Machine-learning estimates, not calculations

Within ML-r2SCAN+rVV10, Pnma BaI$_2$(101) with an I4/mmm Bi$_2$O$_2$Se(112) overlayer is found to have an ideal work of separation of 0.63 J m-2.
I$\bar{4}$2d CuAlTe$_2$(110) with a Pn$\bar{3}$m Cu$_2$O(110) overlayer was studied in ML-r2SCAN+rVV10, where its ideal work of separation equals 1.21 J m-2.
R$\bar{3}$m Bi(01$\bar{1}$2) with an I4$_1$md NbP(001) overlayer was studied in ML-r2SCAN+rVV10, where its ideal work of separation equals 2.81 J m-2.
Fd$\bar{3}$m Ti$_2$C(111) with a P6$_3$/mmc V$_2$AlC(0001) overlayer was studied in ML-r2SCAN+rVV10, where its ideal work of separation equals 5.31 J m-2.